Crystal, Space group, Method, Energy of formation [eV per atom]
ordered Sc3GaSn0.5Ge4.5Pt3, "Cm, #8", ML-r²SCAN, -0.79